A fitted model's guesses for known or invented materials (not first-principles results).

[ML-r2SCAN with HSE06 band edges] CuTe on ZnO(0001) (remark: this method failed a lab check): electron barrier = -0.53 eV
[ML-r2SCAN with HSE06 band edges] ScNi2 on top of diamond(111) (remark: this method failed a lab check): electron barrier = 4.06 eV
[ML-r2SCAN with HSE06 band edges] RhTe2 on top of AlN(000-1) (remark: this method failed a lab check): electron barrier = 3.63 eV
[ML-r2SCAN with HSE06 band edges] ScRh3 on Si(111), with segregated W (remark: this method failed a lab check): electron barrier = 0.56 eV
[ML-r2SCAN with HSE06 band edges] PtSi on top of F-terminated diamond(100) (remark: this method failed a lab check): electron barrier = 1.60 eV
[ML-r2SCAN with HSE06 band edges] TiAl3 on c-BN(001) (remark: this method failed a lab check): electron barrier = 2.89 eV
[ML-r2SCAN with HSE06 band edges] RuAl on top of β-Ga2O3(001) (remark: this method failed a lab check): electron barrier = 0.12 eV
[ML-r2SCAN with HSE06 band edges] ScIn3 on top of Si(100), with segregated B (remark: this method failed a lab check): electron barrier = 0.21 eV
[ML-r2SCAN with HSE06 band edges] Zr5Si3 on ZnO(0001) (remark: this method failed a lab check): electron barrier = -0.74 eV
[ML-r2SCAN with HSE06 band edges] Cr3Ga on Si(001) (remark: this method failed a lab check): electron barrier = 0.51 eV
[ML-r2SCAN with HSE06 band edges] TiSb2 on GaP(110) (remark: this method failed a lab check): electron barrier = 1.20 eV
[ML-r2SCAN with HSE06 band edges] ScPt on top of β-Ga2O3(-201) (remark: this method failed a lab check): electron barrier = -0.24 eV
[ML-r2SCAN with HSE06 band edges] ScPt3 on top of c-BN(110) (remark: this method failed a lab check): electron barrier = 2.96 eV
[ML-r2SCAN with HSE06 band edges] TiRh3 on top of Ge(111) (remark: this method failed a lab check): electron barrier = 0.66 eV
[ML-r2SCAN with HSE06 band edges] Hf on top of 3C-SiC(100) (remark: this method failed a lab check): electron barrier = 0.25 eV
[ML-r2SCAN with HSE06 band edges] Pd2B on top of H-terminated diamond(111) (remark: this method failed a lab check): electron barrier = 4.66 eV